ML-r2SCAN+rVV10 gives LaNiSb2 [Fmm2] an Im ε<sub>inter</sub> at ħω = 1.25 eV of 17.8.

ML-r2SCAN+rVV10 predicts that SrCuTe<sub>2</sub>S<sub>4</sub> [I-42m] has an Im ε<sub>inter</sub> at ħω = 1.25 eV of 15.6.

ML-r²SCAN gives Ag<sub>5</sub>InAl<sub>2</sub> [Pbam] an Im ε<sub>inter</sub> at ħω = 1.25 eV of 25.5.

ML-r²SCAN predicts that Sr<sub>4</sub>OAl<sub>3</sub> [Pmm2] has an Im ε<sub>inter</sub> at ħω = 1.25 eV of 13.7.

ML-r2SCAN+rVV10 predicts that Sc4As3 [R-3m] has an Im ε<sub>inter</sub> at ħω = 1.25 eV of 14.7.

ML-r²SCAN gives MgCo<sub>4</sub>Si<sub>11</sub> [P2/m] an Im ε<sub>inter</sub> at ħω = 1.25 eV of 14.1.

ML-r²SCAN gives Ni<sub>4</sub>GaP [Pmc2<sub>1</sub>] an Im ε<sub>inter</sub> at ħω = 1.25 eV of 34.0.

ML-r²SCAN predicts that BaZn<sub>7</sub>InCuAg<sub>3</sub> [Immm] has an Im ε<sub>inter</sub> at ħω = 1.25 eV of 39.7.

ML-r²SCAN gives Al<sub>3</sub>Sn<sub>8</sub> [C2/m] an Im ε<sub>inter</sub> at ħω = 1.25 eV of 53.2.

ML-r²SCAN predicts that LiPt<sub>4</sub>Sb<sub>2</sub> [P4<sub>2</sub>/mnm] has an Im ε<sub>inter</sub> at ħω = 1.25 eV of 27.9.

ML-r²SCAN predicts that ordered Nb<sub>3</sub>In<sub>0.5</sub>Ga<sub>0.5</sub> [Pm-3] has an Im ε<sub>inter</sub> at ħω = 1.25 eV of 33.6.

ML-r²SCAN predicts that Ca<sub>6</sub>Te<sub>5</sub>Sb [Immm] has an Im ε<sub>inter</sub> at ħω = 1.25 eV of 1.17.